Estimates, from a fitted model

The ML-estimated electrical resistivity of Ag2Ni3S2, for what it's worth, is 326 μΩ·cm.